Crystal, Symmetry, Functional, Formation energy per atom [eV per atom]
RaBaZr2O6, Pmc21, ML-DFT-r2SCAN, -3.54
Li4Y3Mn4InF24, P2_1, ML-r²SCAN+U, -3.50
Ba3Zn2In2Ge4, P-3m1, ML-DFT-r2SCAN, -0.54
titanite-type NaTiO(PO4), -, ML-DFT-r2SCAN, -2.85
LaNiCuPtSb, P4/nmm, ML-DFT-r2SCAN, -0.69
PbMnF6, R-3m, ML-r²SCAN+U, -2.61
Sn2AlC, I4/m, ML-DFT-r2SCAN, 0.13
YGa8Pd3Rh12, Pnma, ML-DFT-r2SCAN, -0.64
Eu4NOSe2, Amm2, ML-DFT-r2SCAN, -2.15
Zr5Sb3, Pnma, ML-r²SCAN+rVV10, -0.81
MgRh3Sn2, Cmmm, ML-DFT-r2SCAN, -0.54
KLiMnZnO4, P-1, ML-r²SCAN+U, -1.89